CaC2O6 exhibits an ML-estimated band gap of 5.03 electron-volts.